Estimated by a model fitted to DFT

surrogate r2SCAN+rVV10 gives fcc Co(111) deposited on orthorhombic Nb2C(100) an ideal work of separation of 3.4 J/m².
surrogate r2SCAN+rVV10 gives P-4m2 Si3Ge(112) [diamond structure (110)] on P21/c SrNb2O6(010) an ideal work of separation of 1.34 J/m².
surrogate r2SCAN+rVV10 gives cubic ZrO2(110) deposited on tetragonal CdZnTe2(112) [zincblende (110)] an ideal work of separation of 0.74 J/m².
surrogate r2SCAN+rVV10 gives Co(0001) on SiC(110) (zinc blende structure) (remark: this method failed its lab check) an ideal work of separation of 3.52 J/m².
surrogate r2SCAN+rVV10 gives R-3m NaInSe2(01-12) on R-3m KErS2(10-11) an ideal work of separation of 0.58 J/m².
surrogate r2SCAN+rVV10 gives C2/m CuAl(11-2) on I-42m Cu2HgGeS4(103) (remark: this method failed a lab check: work of separation) an ideal work of separation of 1.41 J/m².
surrogate r2SCAN+rVV10 predicts that P63/mmc Nb2GaC(0001) on I41/amd Sn(101) has an ideal work of separation of 3.3 J/m².
surrogate r2SCAN+rVV10 predicts that cubic ZrRu(100) deposited on PbFCl-type NdOCl(001) (remark: this method failed a lab check: work of separation) has an ideal work of separation of 0.92 J/m².
surrogate r2SCAN+rVV10 predicts that F-43m ZnS(100) on P-6m2 GaSe(0001) has an ideal work of separation of 0.24 J/m².
surrogate r2SCAN+rVV10 predicts that P4/mmm MnIr(110) on Pbca ZnAs(001) (remark: this method failed a lab check: work of separation) has an ideal work of separation of 2.5 J/m².
surrogate r2SCAN+rVV10 predicts that cubic Sr3SnO(110) deposited on tetragonal Ba2HfS4(110) (remark: this method failed a lab check: work of separation) has an ideal work of separation of 0.86 J/m².
surrogate r2SCAN+rVV10 predicts that cubic BeS(110) deposited on Ruddlesden-Popper Ba2ZrS4(001) has an ideal work of separation of 0.71 J/m².
surrogate r2SCAN+rVV10 gives hexagonal MgB2(10-10) deposited on tetragonal MoSi2(101) an ideal work of separation of 3.72 J/m².
surrogate r2SCAN+rVV10 predicts that hexagonal Hf(10-10) deposited on orthorhombic AuSn4(010) has an ideal work of separation of 2.73 J/m².
surrogate r2SCAN+rVV10 gives CuZn(110) on ThO2(110) (fluorite structure) (remark: this method failed a lab check: a work of adhesion's change between two substrates) an ideal work of separation of 1.02 J/m².
surrogate r2SCAN+rVV10 predicts that P42/mnm MoO2(100) on I4/mcm Ir3Si(101) has an ideal work of separation of 2.11 J/m².